NaTa0.5Sb0.5O3/PbHf0.5Ge0.5O3 on LaIn0.5Y0.5O3(001) by an ML model of a dielectric-dependent hybrid with spin–orbit coupling (remark: this method failed a lab check) => electron barrier from the first layer into the second -0.10 eV
AgSbSe₃/Sr₀.₅Ca₀.₅TiO₃ heterojunction, coherently strained to (001)-oriented BaHfTe₃ by an ML model of a dielectric-dependent hybrid with spin–orbit coupling (remark: this method failed a lab check) => electron barrier from the first layer into the second 0.48 eV
β-In₀.₅Ga₁.₅O₃/β-In₀.₂₅Ga₁.₇₅O₃ heterojunction, coherently strained to (010)-oriented β-Al₀.₅In₀.₅GaO₃ by an ML model of a dielectric-dependent hybrid with spin–orbit coupling (remark: this method failed a lab check) => electron barrier from the first layer into the second 0.20 eV
β-Al₁.₅In₀.₅O₃/β-Al₀.₂₅In₀.₅Ga₁.₂₅O₃ heterojunction, coherently strained to (001)-oriented β-Ga₂O₃ by an ML model of a dielectric-dependent hybrid with spin–orbit coupling (remark: this method failed a lab check) => electron barrier from the first layer into the second -0.98 eV